* NdAgPb (space group P63mc), (21-30) surface: ML-r2SCAN surface energy 1.06 J/m^2
* AgZn3InS5 (space group C2221), (100) surface: ML-r2SCAN+rVV10 surface energy 0.64 J/m^2